Surrogate-model predictions

We ran surrogate r²SCAN+rVV10 on a cubic TiRu (100)/B2 ErMg (110) stack and found that its work of separation is 3.9 J/m².
When a cubic LaSe (100)/β′-NbRu (101) stack is calculated with surrogate r²SCAN+rVV10, the work of separation is 2 J/m².